Approximate values: calculated results with some random noise added.

Our approximate DFT (r2SCAN) estimate of the segregation energy at the most favourable site for P-doped Pt at 800 K is about -2.01 eV.
System: Al in place of Ge or Si at the interface of Si0.5Ge0.5 on Si(111) (1.95×10¹⁴ per cm²) (remark: the alloy is an ordered stand-in); functional: approximate hybrid DFT (HSE06); impurity segregation energy (interface minus bulk Si0.5Ge0.5): about 0.13 eV.
In the case of the V_Hf–P_Si pair in HfSiO4 (No. 141) (remark: the host may rearrange around P_Si–v_Hf(+2); the host may rearrange around P_Si–v_Hf(+1); P_Si–v_Hf can rearrange into a lower defect), the (+2/+1) charge transition level above the VBM from approximate PBE0 is about 1.57 eV.
The approximate HSE06 + SOC prediction for the valence band discontinuity ΔE_v (positive if higher in Al0.25Ga0.75Sb) of AlxGa1−xSb (x = 0.25)/InAs, coherently strained to (110)-oriented GaSb is 0.37 eV.
With approximate hybrid DFT (HSE06), the acceptor ionization energy (0/-1) for the C_O–C_O pair in low quartz (SiO2) is about 6.03 eV.
Using approximate PBE0, we find that the (+1/0) charge transition level above the VBM for the N_O–F_O pair in theta-Al2O3 is 1.97 eV.
[approximate hybrid DFT (HSE06)] The pairing energy (neutral defects, positive if bound) for Zn on Si's site next to interstitial C in diamond cubic Si (Fd-3m) (remark: Zn_Si–C_i(0) can rearrange into a lower defect; Zn_Si–C_i(0) has rearranged away from the named sites; the host may rearrange around Zn_Si–C_i(0); Zn_Si–C_i can rearrange into a lower defect) is about 1.81 eV.
In this work, the segregation energy relative to the bulk for P_Ge at the a-Ti0.50(Si,Ge)0.50/Si0.5Ge0.5 contact (plane 5, site 3, 2 Ge + 2 Si neighbours, sample 22) at the approximate HSE06 + SOC level is about -0.6 eV.
Approximate r2SCAN (Ansatz, unrelaxed, k points: 4) puts the ΔΦ_Bn for As_Si in the film at the a-Ti0.50Si0.50/Si interface (sample 1, site 9, neighbors: 6 Ti, 3 Si) at about 0.04 eV.
Within approximate HSE06 + SOC, the valence band discontinuity ΔE_v (positive if higher in MgS0.5625Te0.4375) for MgS1−xTex (x = 0.4375)/CdS1−xSex (x = 0.9375), coherently strained to (001)-oriented Zn0.9375Cd0.0625Te comes to about -0.2 eV.
Approximate hybrid DFT (HSE06) (+1/-1) charge transition level below the CBM for the Na_i–Hf_Si pair in α-quartz SiO2 (No. 154) (remark: the host may rearrange around Hf_Si–Na_i(-1)): about 1.7 eV.
The approximate DFT (r2SCAN) value of the 3D migration barrier for vacancy-mediated Zn diffusion on the Ta sublattice in rock-salt TaC (No. 225) (remark: The lowest form has the vacancy as far from the guest as the definition allows, so they may repel, and be kept together only by the definition) is about 4.96 eV.
